These calculated values have been blurred a little, so none is exact

approximate HSE06 run on m-zirconia, complex formed by Ta incorporated on the Zr sublattice and Al incorporated on the Zr sublattice finished: association energy (positive if bound) for Al_Zr⁻¹ + Ta_Zr⁺¹ ⇌ (Al_Zr–Ta_Zr)⁰ = 0.46 eV
approximate HSE06 run on wurtzite gallium nitride, complex formed by a Ga vacancy and B incorporated on the Ga sublattice (remark: B_Ga–v_Ga can rearrange into a lower defect) finished: association energy (positive if bound) for B_Ga⁰ + V_Ga⁰ ⇌ (B_Ga–V_Ga)⁰ = 0.63 eV
approximate HSE06 run on 4H-SiC (P63mc), P on C's site next to interstitial C finished: association energy (positive if bound) for Fermi energy at the conduction band edge = 1.03 eV
approximate HSE06 run on monoclinic hafnium oxide (P21/c), complex formed by Mg incorporated on the Hf sublattice and Ca incorporated on the Hf sublattice (remark: the host may rearrange around Ca_Hf–Mg_Hf(-2)) finished: association energy (positive if bound) for Ca_Hf⁻² + Mg_Hf⁰ ⇌ (Ca_Hf–Mg_Hf)⁻² = 0.64 eV